crystal & space group & theory & reflectivity at 633 nm [%] \\
\hline
Sr3Ag4In4 & Immm & ML-r2SCAN & 65.9 \\
Pd5Sn2 & C2/m & ML-r2SCAN & 60.2 \\
YCo4In6 & I-42m & ML-r2SCAN & 53.4 \\
FrZrO3 & P63/mmc & ML-r2SCAN & 7.1 \\
Ni4IrCu4 & P3m1 & ML-r2SCAN & 69.2 \\
SrAu6Cr2 & P4/mmm & ML-r2SCAN & 59.3 \\
Y2Ni2Zn & Immm & ML-r2SCAN & 55.0 \\
V2WRu9 & R3m & ML-r2SCAN & 66.8 \\
SrIr5P3 & Cmcm & ML-r2SCAN & 50.1 \\
TeCaSc & I4mm & ML-r2SCAN & 32.6 \\
Ti4InGeTe2 & P-6m2 & ML-r2SCAN & 46.9 \\
Ba4Cu3Au & Pmm2 & ML-r2SCAN & 56.3 \\